These calculated values have been blurred a little, so none is exact

α-quartz silica (P3₂21), complex formed by a N dopant on an O site and a C dopant on a Si site (N_O–C_Si) by approximate HSE06 (remark: some electrons of C_Si(-2) may be the host's own; the host may rearrange around C_Si(-2)) → pairing energy (positive if bound) for EF at the CBM 0.37 eV
4H-silicon carbide (P6₃mc), complex formed by an O dopant on a C site and a Ge dopant on a Si site (O_C–Ge_Si) by approximate HSE06 → pairing energy (positive if bound) for neutral defects 0.41 eV